ML estimates for real and hypothetical materials (not simulated directly)

ML-DFT-r2SCAN run on Hf10Zr21Pd14Rh10 (C2/m, monoclinic) finished: B0 = 150 GPa
ML-HSE06 + spin-orbit coupling run on Zn0.625Mg0.375S0.9375Te0.0625/ZnSe on GaAs(110) (remark: this method failed a lab check) finished: conduction band offset of ZnSe with respect to Zn0.625Mg0.375S0.9375Te0.0625 = -0.1 eV
ML-r2SCAN+rVV10 with HSE06 band edges run on Mg2SnSiAs4 (I-4, tetragonal), substitutional Bi impurity at the Sn site (remark: further charges may be stable) finished: transition level ε(0/+1) measured from the VBM = 1.0 eV
ML-DFT-HSE06 run on LiSr4NaAs2Se2 (Pmmn, orthorhombic), neutral missing Se atom, Se-rich conditions finished: ΔEf = 5.1 eV
ML-DFT-r2SCAN run on (Ca,C)Ox-inserted amorphous SiO2/HfO2 (inserted cations: 75% Ca, 25% C) (remark: a learned potential made the glass; this method failed a lab check; the HfO2 is largely crystalline) finished: threshold voltage shift = -0.81 V
ML-r2SCAN+rVV10 with HSE06 band edges run on B2 HoRh(100)/orthorhombic P2O5(100) Schottky contact (remark: this method failed a lab check; 4f levels left out) finished: ΦBn = 1.3 eV
ML-r2SCAN with HSE06 band edges run on YH2 on Si(001), with segregated Bi (remark: this method failed a lab check) finished: ΦBn = 0.1 eV
ML-DFT-r2SCAN run on (40-1)-oriented Nb3Se4 surface (C2/m, monoclinic) finished: surface formation energy = 0.4 J/m²
ML-DFT-r2SCAN run on V2B3/GaN(0001) contact finished: interfacial energy per unit area (γ_int) = 2.3 J/m²
ML-r2SCAN+rVV10 with HSE06 band edges run on trigonal CaIr2P2(10-10) on tetragonal InGaP2(001) [zincblende (100)] finished: valence band offset of CaIr2P2 with respect to InGaP2 = 0.8 eV
ML-DFT-r2SCAN run on ZrScAl3Co2Ni2 (Immm) finished: shear modulus = 77 GPa
ML-r2SCAN+rVV10 run on a-Ge–Si–Te (38 at.% Ge, 16 at.% Si and 46 at.% Te) (remark: a learned potential made the glass) finished: tensile modulus = 32 GPa
ML-r2SCAN+rVV10 run on δ-Ni2Si(100) covered by hexagonal TaS2(0001) (remark: this method failed a lab check) finished: W_sep = 1.8 J/m²
ML-r2SCAN+rVV10 run on Eu3Sc6PdRu2Br12 (I4/m, tetragonal) finished: B0 = 30 GPa
ML-DFT-r2SCAN run on Rh2Sb/Ga2AsSb(001) contact finished: interfacial energy per unit area (γ_int) = 0.3 J/m²
ML-DFT-r2SCAN run on (231)-oriented MnRhAu surface (Ima2, orthorhombic) finished: CH3 adsorption energy using the regularized-restored SCAN (r²SCAN) functional = 0.5 eV
ML-DFT-r2SCAN run on (101)-oriented NiPd2 surface (I4/mmm, tetragonal) finished: surface formation energy = 1.8 J/m²
ML-r2SCAN+rVV10 run on a-Mo–Si–H (6 at.% Mo, 50 at.% Si and 44 at.% H, ρ = 1.835 g/cm³) (remark: a learned potential made the glass) finished: formation energy = 0.1 eV/atom
an ML model of a dielectric-dependent hybrid + spin-orbit coupling run on β-Al0.5In0.25Ga1.25O3/β-Al1.25In0.25Ga0.5O3, coherently strained to (001)-oriented β-Al0.75In0.5Ga0.75O3 (remark: this method failed a lab check) finished: conduction band offset of β-Al1.25In0.25Ga0.5O3 with respect to β-Al0.5In0.25Ga1.25O3 = 0.4 eV
ML-DFT-r2SCAN run on Sc2InC (Cmcm, orthorhombic) finished: plasma frequency ωp = 3.4 eV
ML-r2SCAN with HSE06 band edges run on barium indate (Ima2, orthorhombic), substitutional N impurity at the O site (remark: further charges may be stable) finished: transition level ε(-1/0) measured from the VBM = 1.2 eV
ML-DFT-r2SCAN run on (11-20)-oriented Cs2ZrGe3O9 surface (P6_3/m, hexagonal) finished: ionization potential (IP) = 6.3 eV
ML-r2SCAN+rVV10 run on Ta3NbS8 (R-3m) finished: B0 = 47 GPa
ML-DFT-r2SCAN run on Sc6SbAs3S2 (C2/m), (021) surface finished: work function Φ = 3.5 eV